Approximate values: calculated results with some random noise added.

We report the approximate r2SCAN (VASP, relaxed) n-SBH change for substitutional C on the Si site (site 2, 5 Ti and 2 Ge neighbors) in the amorphous Ti0.62(Si,Ge)0.38 contact film on Si0.5Ge0.5 (sample 1) as -0.15 eV.
Checked the approximate r2SCAN meta-GGA energy of segregation per defect for a Σ13(134) CSL boundary in Cu whose atomic site of small local volume is vacant and got -1.47 eV.
Estimated binding energy for (C_Al–H_i)^{+2} formed from C_Al^{+1} + H_i^{+1} (energy cost of separating the pair) for C on Al's site next to interstitial H in α-Al2O3 (R-3c) (remark: C_Al–H_i(+2) may not be converged) (approximate PBE0): 1.0 eV.
For the impurity transfer energy from bulk GaAs to bulk In0.25Ga0.75As of Cu_i at the In0.25Ga0.75As/GaAs(001) heterointerface (1.56×10¹⁴ cm⁻²), approximate r2SCAN meta-GGA yields about -0.2 eV.
With approximate HSE06 hybrid DFT, the metastable E(+5/+4) - E_VBM for the silicon–sulfur complex (Si_Ga–S_O) in β-gallium(III) oxide (C2/m) (remark: S_O–Si_Ga(+5) has rearranged away from the named sites; S_O–Si_Ga(+5) may not be converged; the host may rearrange around S_O–Si_Ga(+5)) is 1.8 eV.
In approximate r2SCAN (VASP, unrelaxed, k points: 4), the n-SBH change associated with P for Si in plane 3 (site 4, with 4 Si as neighbours) at a contact of amorphous Ti0.50Si0.50 on Si, sample 14 is about -0.3 eV.
In approximate HSE06 hybrid DFT, the max. ETS over solute jumps associated with diffusion of nitrogen-site oxygen via nitrogen vacancies in hexagonal boron nitride (+2 charge state) (remark: The guest and the vacancy have formal charges of one sign, so they may repel, and be kept together only by the definition; At the highest saddle the closed shell isn't the lowest electronic state) is about 6.01 eV.
The 3D migration barrier obtained with approximate r2SCAN meta-GGA for Zr migration by the interstitial mechanism in BN (F-43m, zinc-blende, charge +2) is about 4.1 eV.
Method: approximate HSE06 hybrid DFT; property: metastable E_CBM - E(+1/0); structure: F on O's site next to Mg on Ti's site in rutile TiO2 (P42/mnm) (remark: sensitive to the host's soft mode; the host may rearrange around F_O–Mg_Ti(+1)); value: 2.04 eV.
At the approximate PBE0 level, the E(+1/0) - E_VBM for N on O's site next to a vacancy of O in cubic Y2O3 (Ia-3) is about 3.94 eV.
